Machine-learning estimates for possibly hypothetical materials (not calculations).

ML-r2SCAN run on monoclinic potassium sodium chloride KNaCl6 [#4] finished: r2SCAN gap without the coupling = 2.58 eV
ML-r2SCAN run on triclinic Cu4CdV4Al2O18 [#2], at 300 K finished: median lifetime (heat carriers) = 6.1 ps
ML-r2SCAN run on orthorhombic cesium samarium magnesium selenide CsSmMgSe3 [#63] finished: hydrostatic bulk modulus = 24 GPa
ML-r2SCAN run on tetragonal NiZrZn2 intermetallic [#123] finished: reflectance (450 nm) = 48.3 %